# Machine-learning estimates for real and hypothetical materials (not simulated directly)

Q: What does ML-r2SCAN with hybrid band edges give for a-AlTaO4 on Si3Ge (remark: a learned potential made the glass; this method failed a lab check)?
A: The conduction band discontinuity (AlTaO4 relative to Si3Ge) is 1.2 eV.

Task: estimate the ML-DFT (r2SCAN) result for InPt4Ca (11-20) in P-62m.
Answer: E_vac − EF 4.3 eV

Q: What does ML-DFT (r2SCAN) give for PtSc2Si2 in P4/mbm?
A: The E_form is -1.1 eV/atom.

Q: What does ML-DFT (r2SCAN) give for Al7Pd2Hf3 in R-3m?
A: The estimated Eg is 0.0 eV.

Task: estimate the ML-DFT (r2SCAN) result for OsSc8Gd7O16 in R3m.
Answer: B0 124 GPa

Q: What does ML-DFT (r2SCAN) give for the Mo3Ti–a-HfO2 interface (remark: a learned potential made the glass)?
A: The unrelaxed work of adhesion is 3.1 J m-2.

Q: What does an ML model of a learned potential give for a-Al0.93Mg0.07O1.465?
A: The density is 2.9 g/cc.

Q: What does ML-DFT (r2SCAN) give for SnSr6O8 in Fm-3m?
A: The clamped-ion permittivity ε∞ computed with the r2SCAN functional is 3.3.

Q: What does ML-r2SCAN+U give for MnZn2Cu3O8 in P212121 (remark: without LO-TO splitting)?
A: The highest Γ-point phonon frequency is 698 cm⁻¹.

Task: estimate the ML-r2SCAN+rVV10 result for AgNAs2 in Cmmm.
Answer: plasma frequency ωp 4.5 eV

Task: estimate the ML-DFT (r2SCAN) result for W2VTaTi8N12 (112) in P4/mmm.
Answer: specific surface energy 1.8 J m-2

Q: What does ML-DFT (r2SCAN) give for the (11-22) surface of CoSb in P63/mmc?
A: The E_vac − EF is 4.6 eV.

Task: estimate the ML-r2SCAN+rVV10 result for a-Ti0.5B0.5O1.75 (remark: a learned potential made the glass).
Answer: density 3.0 g/cc

Task: estimate the ML-DFT (r2SCAN) result for Zr26Nb3Zn2Co36C4 in R-3m.
Answer: direction-averaged coefficient of linear thermal expansion (CLTE) at room temperature 8 ×10⁻⁶ K⁻¹

Q: What does ML-hybrid DFT (HSE06) give for Cu2PbS2 (10-11) in P-3m1 (from the bulk band edges)?
A: The ionization potential (IP) is 4.7 eV.

Task: estimate the ML-r2SCAN+U result for K2CoCl4 in Pnma (remark: without LO-TO splitting).
Answer: highest Γ-point phonon frequency 327 cm⁻¹

Q: What does ML-DFT (r2SCAN) give for PbCaO2 in P3121?
A: The isotopically pure average lattice thermal conductivity at room temperature (r2SCAN, BTE) is 1.9 W/(m K).

Q: What does ML-HSE06 + SOC give for GaAs/GaAs on Ge(110) (remark: this method failed a lab check)?
A: The conduction band discontinuity ΔEc (positive if higher in the second layer) is 0.0 eV.

Q: What does ML-RPBE give for the (102) surface of V2RuPd in P4/nmm?
A: The carbon adsorption energy calculated with the RPBE functional is 1.1 eV.

Task: estimate the ML-DFT (r2SCAN) result for Al2CaTeO6 in F-43m (for T = 300 K).
Answer: isotopically pure lattice thermal conductivity 5 W/(m K)

Task: estimate the ML-r2SCAN+rVV10 result for MoCuZn6Al11 (201) in P4/mmm.
Answer: E_vac − EF 4.3 eV

Q: What does ML-r2SCAN+rVV10 give for PbNpO8Cl2 in C2/m?
A: The electron band mass is 7 mₑ.

Task: estimate the ML model of the study of a defect (r2SCAN+rVV10, against HSE06's band edges, with one trapped carrier's self-interaction removed) result for interstitial H in Na3PoF in Pm-3m (remark: further charges may be stable).
Answer: defect formation energy at mid-gap under the most favorable growth conditions 2.0 eV

Task: estimate the ML-HSE06 + SOC result for the In0.0625Al0.25Ga0.6875N/In0.0625Al0.3125Ga0.625N heterojunction, pseudomorphic on GaN(0001) (remark: this method failed a lab check).
Answer: valence band discontinuity ΔEv (positive if higher in In0.0625Al0.25Ga0.6875N) 0.0 eV

Task: estimate the ML-r2SCAN+rVV10 on a learned potential's paths result for Ba vacancy (Vac_Ba) diffusion in PdBaAs in P-6m2 (path: the easiest).
Answer: diffusion barrier 1.5 eV

Q: What does ML-r2SCAN+rVV10 give for InGaAl2N4 in Pmn21?
A: The electron band mass is 0.25 mₑ.

Task: estimate the ML-r2SCAN with HSE06 band edges result for Zr on ZnO(10-10) (remark: this method failed a lab check).
Answer: Schottky barrier to the conduction band -0.1 eV

Task: estimate the ML-DFT (r2SCAN) result for Al2HgS3 (10-12) in P-3m1.
Answer: CO adsorption energy using the regularized-restored SCAN (r²SCAN) functional -0.5 eV

Task: estimate the ML-hybrid DFT (HSE06) result for substitutional Gd on the Na site (GdNa) in Na2SbGaO4 in P-3m1 (remark: further charges may be stable; 4f levels left out).
Answer: trap level Et − Ev (+/0) 2.5 eV

Q: What does ML-r2SCAN+rVV10 give for a-P10Sb32Se28Te30 (remark: a learned potential made the glass)?
A: The formation energy is -0.1 eV/atom.

Task: estimate the ML-DFT (r2SCAN) result for Ag4Zn3Ga in P4/mmm.
Answer: plasma frequency ωp 8.3 eV

Q: What does ML-DFT (r2SCAN) give for Zn11MgY in C2/m?
A: The plasma frequency ωp is 5.5 eV.